At the ML-HSE06 hybrid DFT level, AgCuIn2S4 (space group No. 7) shows an electronic permittivity of 6.37.
At the ML-r2SCAN meta-GGA level, the (111) facet of Sc2NiIn (space group No. 225) shows a work function of 3.41 eV.
At the ML-r²SCAN with HSE06 band edges level, samarium incorporated on the strontium sublattice in Sr3B2S6 (space group No. 15) (remark: further charges may be stable; 4f levels left out) shows a transition level above valence band (+1/0) of 2.58 eV.
At the ML-r2SCAN meta-GGA level, Sc2Zn6Al (space group No. 69) shows a plasma frequency of 4.88 eV.
At the ML model of the study of a defect (r²SCAN+rVV10, against HSE06's band edges) level, the hydrogen interstitial in LaBiOS2 (space group No. 129) (remark: further charges may be stable) shows a defect's formation energy in mid-gap, under the growth that favours it of 0.23 eV.
According to ML-r2SCAN meta-GGA, Ta5Ti4Cr5Rh2 (space group R-3m) has a bulk modulus of 209 GPa.
According to an ML model of a learned potential, a-GaTeSe (atomic ratio Ga:Te:Se = 63:33:4) has a density of 5.03 g/cm³.
At the ML-r²SCAN+rVV10 with HSE06 band edges level, Cmcm Sr2Ta2O7(010) on P-6m2 InSe(0001) shows a valence offset (film less substrate) of -1.70 eV.
According to ML-r2SCAN meta-GGA, carbon incorporated on the oxygen sublattice in Al2O3 (space group No. 167) (remark: further charges may be stable) has a transition level above valence band (0/-1) of 3.51 eV.
At the ML-r2SCAN meta-GGA level, the (11-20) surface of NdZnGe (space group P63/mmc) shows a work function of 3.86 eV.
At the ML-r²SCAN+rVV10 with HSE06 band edges level, a ScPt(110) contact to AlSb(110) (remark: this method failed a lab check) shows an electron barrier of 0.86 eV.
At the ML-r²SCAN+rVV10 level, SmRh(110)/Si(100) (remark: this method failed a lab check) shows a work of separation of 2.80 J/m².
According to ML-r2SCAN meta-GGA, Co4Sb2Pb2SeO10 (space group No. 63) has an electronic permittivity of 5.71.
According to ML-r2SCAN meta-GGA, Pb3In on amorphous HfSiO4 (remark: a learned potential made the glass) has a unrelaxed work of separation of 0.18 J/m².
At the ML-r2SCAN meta-GGA level, the Pb3La/a-SiO2 interface (remark: a learned potential made the glass; this method failed a lab check) shows an effective work function of 3.70 eV.
According to ML-r²SCAN+rVV10, LiTl2NbS4 (space group No. 70) has a mean lattice thermal conductivity with one isotope of each element at 300 K by the Boltzmann equation in r2SCAN of 0.44 W/(m K).
According to ML-r²SCAN+rVV10, BaAg5(10-10)/TiN(100), lattice match 2 (remark: this method failed a lab check) has a work of separation of 1.10 J/m².
At the ML-r2SCAN meta-GGA level, the (001) surface of Pr2GeO4(CN2) (space group P-1) (from the bulk band edges) (remark: 4f levels left out) shows an ionization potential of 5.60 eV.
At the ML-r2SCAN meta-GGA level, MoN on 6H-SiC(0001) shows an interface energy of -2.72 J/m².
At the ML-r2SCAN meta-GGA level, CoNi2 (space group No. 15) shows a bulk modulus of 218 GPa.
According to ML-HSE06 hybrid DFT, YFeCuAs2 (space group P4/nmm) has an estimated band gap of 0.00 eV.
According to ML-r2SCAN meta-GGA, RbCuO2 (space group No. 63) has a hole mass of 3.22 m_e.
At the ML-DD-RSH-CAM level, Ge on Sn's site in SnGeO4 (space group Cmmm) (remark: further charges may be stable) shows a transition level above valence band (+1/0) of 1.27 eV.
At the ML-r2SCAN meta-GGA level, CaLa2HfO6 (space group No. 146) shows a mean electron effective mass of 2.43 electron masses.
According to ML-r2SCAN meta-GGA, Ba2LiSmPa4S14 (space group No. 2) has an electronic permittivity by r2SCAN of 6.80.
According to ML-HSE06 hybrid DFT, Er(SH)3 (space group No. 176) has an electronic permittivity of 4.45.
According to ML-r²SCAN+rVV10, a neutral Tl vacancy in Tl5Bi2S4Cl9 (space group Immm) (Tl-rich) has a formation energy of 1.71 eV.
At the ML-r²SCAN with HSE06 band edges level, nitrogen incorporated on the oxygen sublattice in AlVO4 (space group No. 141) (remark: further charges may be stable) shows a transition level above valence band (0/-1) of 2.18 eV.
According to ML-r²SCAN+rVV10, C8H13P3O5 (space group No. 15) has a mean electron effective mass of 4.4 electron masses.
At the ML-r2SCAN meta-GGA level, amorphous Hf47Ti35Sb18 oxide (remark: a learned potential made the glass) shows a static dielectric constant of 20.0.
According to ML-r²SCAN, quasi-harmonic to first order, Cs2LiIrF6 (space group No. 12) has a mean linear thermal expansion at 300 K by r2SCAN of 30.3 10⁻⁶/K.
At the ML-PBEsol+SOC level, NiPdSi2 (space group No. 11) shows a resistivity at 300 K of 16.1 μΩ cm.